Calculated results with some random noise added

approximate HSE06 gives the Ga_Al-H_i pair in wurtzite AlN a +1/-1 level, VBM-referenced of 3.33 eV.
approximate HSE06 gives a nearest-neighbor pair of F on the O site and a F_O substitution in quartz-type GeO2 a transition level above valence band (0/-2) of 4.87 eV.
approximate HSE06 gives the C-on-Si substitution and the O_C substitutional defect side by side in 3C-SiC a +2/+1 level relative to the VBM of 0.98 eV.
approximate HSE06 gives one W atom in place of a host Hf atom and Ga on the Hf sublattice side by side in HfZrO4 in Pc (an ordered alloy) (remark: a level of Ga_Hf–W_Hf may be missing) a transition level above valence band (-1/-2) of 5.03 eV.
approximate HSE06 predicts that a Ga atom occupying a Zr site paired with Nb replacing a Zr atom in monoclinic ZrO2 has a ε(-1/-2) − E_V of 5.11 eV.
approximate HSE06 gives the Cd vacancy beside substitutional P on the Te sublattice in cubic CdTe (remark: the host may rearrange around P_Te–v_Cd(-1); P_Te–v_Cd can rearrange into a lower defect) a -1/-2 ionization level above the VBM of 1.25 eV.
approximate HSE06 predicts that a H_i interstitial beside the O vacancy in sinoite (Si2N2O) (remark: the atom fills the vacancy) has a transition level above valence band (+1/-1) of 3.54 eV.
approximate HSE06 gives Nb on the Ti sublattice and a single Ti vacancy side by side in anatase TiO2 in I41/amd (remark: the host may rearrange around Nb_Ti–v_Ti(+1)) a location of ε(+1/-3) above the valence band edge of 1.64 eV.
approximate HSE06 predicts that a complex of lanthanum in place of one aluminum atom and substitutional silicon on the aluminum sublattice in α-Al2O3 has a thermodynamic +1/-1 level above the valence band of 7.11 eV.
approximate HSE06 predicts that B on Ge's site next to N on Ge's site in germanium has a transition level for -3/-4 relative to the VBM of 0.14 eV.
approximate HSE06 gives S on O's site in monoclinic HfO2 in P21/c (remark: the host may rearrange around S_O(+6); S_O(+6) may not be converged) a thermodynamic charge transition level (+6/+4) from the valence band of 0.71 eV.
approximate HSE06 predicts that substitutional germanium on the yttrium sublattice next to a silicon atom occupying an yttrium site in bixbyite Y2O3 (remark: the host may rearrange around Ge_Y–Si_Y(+4)) has a +4/+3 level, VBM-referenced of 0.1 eV.
approximate HSE06 gives the Si-on-Ga substitution in the first coordination shell of the Be-on-Ga substitution in β-Ga2O3 a (+1/0) level measured from the valence band maximum of 1.02 eV.
approximate HSE06 predicts that substitutional C on the N site immediately neighbouring substitutional Li on the Ga site in wurtzite GaN in P63mc (remark: C_N–Li_Ga can rearrange into a lower defect) has a ε(+1/-2) − E_V of 1.74 eV.
approximate HSE06 predicts that a complex of a N_O substitution and Sr at a La site in rhombohedral LaAlO3 has a E(+3/+2) − E_VBM of 0.45 eV.
approximate HSE06 predicts that a complex of the Be_Ga substitutional defect and a single Cu atom replacing Ga at nearest-neighbour separation in ZB GaAs has a (-2/-3) level measured from the valence band maximum of 0.44 eV.